- Fm-3m SrF2(111) on F-43m GaP(111)B: ML-r²SCAN+rVV10 with HSE06 band edges VBO (SrF2 relative to GaP) -5.14 eV
- Ca4AsCl5 (P1): ML-DFT (r2SCAN) shear modulus 15.7 GPa
- Sr2Rh2Cu (Immm): ML-DFT (r2SCAN) ωp 3.85 eV
- Ta (111)/monolayer BiOI contact: ML-r²SCAN+rVV10 with HSE06 band edges (remark: this method failed a lab check) electron injection barrier -0.69 eV
- Sc2CuTaTe5 (Pm): ML-DFT (r2SCAN) predicted band gap Eg 0.00 eV
- Si0.49Y0.44Sr0.07O1.181N0.353 glass: ML-DFT (r2SCAN) (remark: a learned potential made the glass) predicted Eg including tail states 3.59 eV
- SiSeS (P21/c), P_Si: ML-hybrid DFT (HSE06) (remark: further charges may be stable) (0/−1) level relative to the valence band maximum 2.13 eV
- YCu5S4 (P2/m): ML-DFT (r2SCAN) predicted band gap Eg 0.80 eV
- CaScTaO5 (C2/c), In on Sc's site, in the growth that favours it most: ML-r²SCAN with HSE06 band edges (remark: further charges may be stable) E_form (EF at midgap) 0.33 eV
- monolayer α-In2Se3 (tetrahedral In down) on RhTe2: ML-r²SCAN+rVV10 work of separation without relaxation 0.28 J/m²
- Pm-3m Ti3InN(110) on F-43m InP(110): ML-r²SCAN+rVV10 (remark: this method failed a lab check) ideal work of separation (W_sep) 3.11 J/m²
- ZnO (10-10) with a Zr5Ge3 overlayer: ML-r²SCAN with HSE06 band edges (remark: this method failed a lab check) electron injection barrier -0.20 eV
- C17H15IO2S (P-1): ML-r²SCAN+rVV10 shear modulus 4.86 GPa
- tristrontium aluminate (R3c): ML-DFT (r2SCAN) effective mass (holes) 6.9 mₑ
- Au (111) deposited on La2SiO5 (100) (X1 oxyorthosilicate structure): ML-r²SCAN+rVV10 with HSE06 band edges electron injection barrier 3.83 eV
- SrCa3Zn20 (Cmm2), (130) surface: ML-DFT (r2SCAN) work function φ 3.54 eV